Estimates for ideal, clean interfaces

According to ML-estimated r2SCAN+rVV10, P63/mmc Cr2AlC(0001) on R-3m RbDyO2(10-14) (remark: this method failed a lab check: work of separation) has a work of interfacial separation of 1.62 J m-2.
At the ML-estimated r2SCAN+rVV10 level, Im-3m Ra(100) on I4/mcm Ba3SiO5(001) (remark: this method failed a lab check: work of separation) shows a work of interfacial separation of 0.95 J m-2.
At the ML-estimated r2SCAN+rVV10 level, a trigonal AgScSe2 (10-10)/orthorhombic InS (010) junction shows a work of interfacial separation of 1.05 J m-2.
At the ML-estimated r2SCAN+rVV10 level, P4/mmm TaRu(101) on C2/m TaAs2(20-1) shows a work of interfacial separation of 3.26 J m-2.
At the ML-estimated r2SCAN+rVV10 level, a fcc Pd (111)/tetragonal CuAl2 (211) junction shows a work of interfacial separation of 4.42 J m-2.
At the ML-estimated r2SCAN+rVV10 level, a cubic ZnFe2O4 (100)/cubic SnF3 (100) junction shows a work of interfacial separation of 1.54 J m-2.
At the ML-estimated r2SCAN+rVV10 level, P6/mmm SrPd5(10-10) on Fm-3m HoS(100) shows a work of interfacial separation of 2.4 J m-2.
According to ML-estimated r2SCAN+rVV10, Mg (0001)/rutile-type GeO2 (110) (remark: this method failed a lab check: a work of adhesion's change between two substrates) has a work of separation (WoS) of 1.74 J m-2.
According to ML-estimated r2SCAN+rVV10, a cubic MgPd (110)/cubic ZnAl2O4 (110) junction (remark: this method failed a lab check: work of separation) has a work of interfacial separation of 1.53 J m-2.
At the ML-estimated r2SCAN+rVV10 level, a cubic TaC (100)/trigonal SnS2 (0001) junction (remark: this method failed a lab check: work of separation) shows a work of interfacial separation of 0.99 J m-2.
At the ML-estimated r2SCAN+rVV10 level, Fe (110)/Si2N2O (110) (remark: this method failed its lab check) shows a work of separation (WoS) of 2.47 J m-2.
At the ML-estimated r2SCAN+rVV10 level, a tetragonal HfH2 (101)/AlB2-type YbSi2 (10-11) junction shows a work of interfacial separation of 1.7 J m-2.
According to ML-estimated r2SCAN+rVV10, P21/m HfTe3(001) on Fd-3m ZnFe2O4(100) (remark: this method failed a lab check: work of separation) has a work of interfacial separation of 0.41 J m-2.
At the ML-estimated r2SCAN+rVV10 level, a hexagonal WC (10-10)/hexagonal Ti (10-10) junction shows a work of interfacial separation of 5.97 J m-2.
At the ML-estimated r2SCAN+rVV10 level, Pnma Cr3C2(001) on Pmc21 AlInN2(110) [wurtzite (10-10)] (remark: this method failed a lab check: work of separation) shows a work of interfacial separation of 3 J m-2.
At the ML-estimated r2SCAN+rVV10 level, a tetragonal MoO2 (101)/rhombohedral As (0001) junction shows a work of interfacial separation of 0.74 J m-2.